# Neural-network predictions for real and hypothetical materials (not simulated directly)

U2Mo3 in P-3m1 by ML-r²SCAN -> second-order elastic constant C33 273 GPa
intermetallic WIrMn in Imm2 by ML-r²SCAN -> second-order elastic constant C33 417 GPa
strontium rhodium arsenide SrRh5As2 in Immm by ML-r²SCAN -> second-order elastic constant C33 221 GPa
ordered In0.75Al0.25P in I-42m by ML-r²SCAN -> second-order elastic constant C33 105 GPa